formula; space group; system; method; remark; result
orthorhombic Au2MgSiTe4; Pmn21; (110)-oriented surface; ML-r2SCAN+rVV10; -; surface energy per unit area 0.23 J/m^2
Sc9Si3Ni4Rh6; P422; -; ML-r2SCAN; -; room-temperature resistivity 67 μΩ·cm
amorphous Al56Sc24Y20 oxide; -; -; ML-r2SCAN+rVV10; a learned potential made the glass; Young's modulus (Y) 132 GPa
Pd2Ga on top of diamond(111); -; -; ML-r2SCAN with HSE06 band edges; this method failed a lab check; n-type SBH 4.19 eV